Compound & Space group & System & Theory & Remark & Result \\
\hline
Ca24Hf3NbO32 & P4/mmm & - & ML-r²SCAN & - & effective mass of holes 15.7 m_e \\
NaBiTeWO$_{8}$ & P$\bar{1}$ & - & ML-HSE06 & - & predicted band gap 3.83 eV \\
WNb$_{2}$Te$_{6}$ & C2/m & - & ML-r2SCAN+rVV10 & - & predicted band gap 0.00 eV \\
SnAs$_{2}$S$_{6}$ & R3 & - & ML-HSE06 & - & ion-clamped dielectric constant 6.36 \\
amorphous In47Ga21Al17Zn15 oxide & - & - & ML-r2SCAN+rVV10 & a learned potential made the glass & dens. 5.80 g/cm³ \\
BiInO$_{3}$/SrHfO$_{3}$ interface grown on SrTiO$_{3}$(001) & - & - & an ML model of a dielectric-dependent hybrid + SOC & this method failed a lab check & valence band discontinuity ΔE$_{v}$ (positive if higher in BiInO$_{3}$) 1.25 eV \\
Zn$_{0.375}$Mg$_{0.625}$Se$_{0.375}$Te$_{0.625}$/Al$_{x}$Ga$_{1-x}$Sb (x = 0.0625) interface grown on GaSb(001) & - & - & ML-HSE06 + SOC & this method failed a lab check & valence band discontinuity ΔE$_{v}$ (positive if higher in Zn$_{0.375}$Mg$_{0.625}$Se$_{0.375}$Te$_{0.625}$) -1.38 eV \\
InP$_{1-x}$Sb$_{x}$ (x = 0.375)/In$_{x}$Ga$_{1-x}$Sb (x = 0.75) interface grown on InAs(001) & - & - & ML-HSE06 + SOC & this method failed a lab check & conduction band discontinuity ΔE$_{c}$ (positive if higher in In$_{0.75}$Ga$_{0.25}$Sb) 0.30 eV \\
P$\bar{3}$m1 Mg$_{3}$Sb$_{2}$(10$\bar{1}$1)/P$\bar{4}$m2 HgCdTe$_{2}$(100) [zincblende (110)] stack & - & - & ML-r2SCAN+rVV10 with HSE06 band edges & - & valence band discontinuity ΔE$_{v}$ (positive if higher in Mg$_{3}$Sb$_{2}$) 0.58 eV \\
LaZrGe10 & Pmmm & - & ML-r²SCAN & - & plasma frequency 4.94 eV \\
GaSb (gallium antimonide) & P6$_{3}$mc & magnesium on the gallium site (Mg$_{Ga}$) & ML-DD-RSH-CAM & further charges may be stable & transition level ε(0/1−) measured from the VBM 0.01 eV \\
a-Zn$_{0.48}$Al$_{0.29}$Sn$_{0.17}$Ga$_{0.06}$O$_{x}$ & - & - & ML-r2SCAN+rVV10 & a learned potential made the glass & energy of formation -2.14 eV atom⁻¹ \\
Rb2MgZn2Se4 & C2/m & - & ML-r2SCAN+rVV10 & - & effective mass of holes 1.00 m_e \\
ZnSb2Se2S2 & C2/m & (31-1) surface & ML-r²SCAN & - & E$_{surf}$ 0.18 J/m² \\
Pbca HfO$_{2}$(001)/P4/ncc Sr$_{3}$SiO$_{5}$(110) stack & - & - & ML-r2SCAN+rVV10 with HSE06 band edges & - & valence band discontinuity ΔE$_{v}$ (positive if higher in HfO$_{2}$) -2.05 eV \\
Sr$_{0.5}$Pb$_{0.5}$Sn$_{0.75}$Ti$_{0.25}$O$_{3}$/Ba$_{x}$Pb$_{1-x}$TiO$_{3}$ (x = 0.5) interface grown on SrTiO$_{3}$(001) & - & - & an ML model of a dielectric-dependent hybrid + SOC & this method failed a lab check & valence band discontinuity ΔE$_{v}$ (positive if higher in Sr$_{0.5}$Pb$_{0.5}$Sn$_{0.75}$Ti$_{0.25}$O$_{3}$) -0.23 eV \\